Machine-learning estimates, not calculations

We ran ML-predicted HSE on a Se substitutional on O complexed with a Lu substitutional on Hf in m-hafnium oxide and found that its association energy for Lu(Hf)^{-} + Se(O)^{0} -> (Lu(Hf)–Se(O))^{-} (energy released on pairing) is 0.16 eV.